Estimates for ideal, clean interfaces

ML-estimated r2SCAN+rVV10 predicts that the hexagonal Be(101̄0)/cubic Laves phase ScNi₂(100) interface has a work of separation W_sep of 4 J m-2.
ML-estimated r2SCAN+rVV10 gives the L12 CuAu₃(100)/tetragonal SnO(001) interface (remark: this method failed a lab check: work of separation) a work of separation W_sep of 1.4 J m-2.
ML-estimated r2SCAN+rVV10 predicts that the orthorhombic Ag₂O₃(110)/rhombohedral CaCO₃(0001) interface has a work of separation W_sep of 1.2 J m-2.
ML-estimated r2SCAN+rVV10 gives the hexagonal AlB₂(0001)/orthorhombic RuAs₂(010) interface (remark: this method failed a lab check: work of separation) a work of separation W_sep of 2.5 J m-2.
ML-estimated r2SCAN+rVV10 predicts that the tetragonal TaP(101)/cubic Sc₃InN(100) interface has a work of separation W_sep of 3.2 J m-2.
ML-estimated r2SCAN+rVV10 gives the orthorhombic Ca₂Sn(100)/pyroxene-type BiGaO₃(100) interface a work of separation W_sep of 1.6 J m-2.
ML-estimated r2SCAN+rVV10 predicts that the cubic FeNi₃(100)/rhombohedral Bi(011̄5) interface has a work of separation W_sep of 2.2 J m-2.
ML-estimated r2SCAN+rVV10 predicts that the rock-salt InTe(100)/cubic BaMoO₃(100) interface has a work of separation W_sep of 1 J m-2.
ML-estimated r2SCAN+rVV10 predicts that R3m MoS2(0001) on 4H SiC(0001)B has a work of separation W_sep of 0.7 J m-2.
ML-estimated r2SCAN+rVV10 gives the C15 LuIr₂(110)/monoclinic InNbO₄(010) interface (remark: this method failed a lab check: work of separation) a work of separation W_sep of 2.1 J m-2.
ML-estimated r2SCAN+rVV10 predicts that Ir(111) on YPO4(100) (zircon structure) (remark: this method failed a lab check: a work of adhesion's change between two substrates) has a work of separation W_sep of 0.8 J m-2.
ML-estimated r2SCAN+rVV10 gives Au(001) on TaN-ended Ta2N(11−21) (ε-Fe2N structure) (remark: this method has passed no lab check, and failed one on pairs that react) a work of separation W_sep of 3.5 J m-2.